{"formula": "YPt2 on ZnO(000-1)", "xc": "ML-r2SCAN meta-GGA", "areal energy density of the interface [J m⁻²]": -1.85}